Q: What does ML-r2SCAN+U give for trigonal PuRhPbO6 in P-31c?
A: The low-frequency dielectric constant is 26.4.

Task: estimate the ML-r²SCAN result for trigonal V4Sr5O15 in P-3c1.
Answer: low-frequency dielectric constant 45.8

Task: estimate the ML-PBEsol+U result for CaSi2O4 in Cmcm.
Answer: low-frequency dielectric constant 11.3

Task: estimate the ML-r2SCAN and r2SCAN+rVV10 result for monoclinic VAgK2O4 in C2/m.
Answer: low-frequency dielectric constant 7.9

Task: estimate the ML-r2SCAN and r2SCAN+rVV10 result for triclinic gold(III) phosphate (AuPO4) in P-1.
Answer: low-frequency dielectric constant 5.92

Q: What does ML-PBEsol+U give for orthorhombic ZrO4Se in P212121?
A: The low-frequency dielectric constant is 12.2.

Q: What does ML-r2SCAN and r2SCAN+rVV10 give for monoclinic Cs2Te2 in C2?
A: The low-frequency dielectric constant is 7.5.

Task: estimate the ML-r2SCAN+U and PBEsol+U result for tetragonal NbCu2CsO4 in I4/mcm.
Answer: low-frequency dielectric constant 6.9

Task: estimate the ML-r²SCAN result for Li5Ti4Ta5SiO25 in P1.
Answer: low-frequency dielectric constant 35.5

Task: estimate the ML-r2SCAN+rVV10 result for triclinic Na2Ge2Bi2Rh2O11 in P1.
Answer: low-frequency dielectric constant 17.3

Q: What does ML-r2SCAN+U and HSE06 give for monoclinic Co6Sr2As4O19 in C2/m?
A: The low-frequency dielectric constant is 10.8.

Task: estimate the ML-r2SCAN and r2SCAN+rVV10 result for cubic Nb2RaO6 in Fd-3m.
Answer: low-frequency dielectric constant 133

Q: What does ML-r²SCAN give for tetragonal NaThPO in P4/nmm?
A: The low-frequency dielectric constant is 23.7.

Task: estimate the ML-r2SCAN+U and PBEsol+U result for triclinic Fe3Cr6HoS2O12 in P-1.
Answer: low-frequency dielectric constant 16.3

Q: What does ML-r2SCAN+U and HSE06 give for Ca4MnRuO8 in Cmmm?
A: The low-frequency dielectric constant is 21.1.

Task: estimate the ML-r2SCAN and HSE06 result for hexagonal ReSrO3 in P63/mmc.
Answer: low-frequency dielectric constant 24.4

Task: estimate the ML-r²SCAN result for NpZn5Ge2As4P3 in Pa-3.
Answer: low-frequency dielectric constant 20.8

Task: estimate the ML-r²SCAN result for hexagonal CaZnCO3F2 in P63/m.
Answer: low-frequency dielectric constant 10.3

Q: What does ML-r²SCAN give for BaCaMnS3 in Pnma?
A: The low-frequency dielectric constant is 11.9.

Task: estimate the ML-r2SCAN and r2SCAN+rVV10 result for orthorhombic RbI2Br in Pnma.
Answer: low-frequency dielectric constant 8.1

Q: What does ML-r²SCAN give for tetragonal Mg2Sr2As2O in I4/mmm?
A: The low-frequency dielectric constant is 16.8.

Q: What does ML-r²SCAN give for trigonal Mo2CrMgK4O12 in P-3?
A: The low-frequency dielectric constant is 7.7.

Q: What does ML-r2SCAN+U, with HSE06's ε∞ give for monoclinic Lu3SiNi2O8 in P21/c?
A: The low-frequency dielectric constant is 14.9.

Q: What does ML-r²SCAN give for monoclinic gallium borate (GaBO3) in Cc?
A: The low-frequency dielectric constant is 6.07.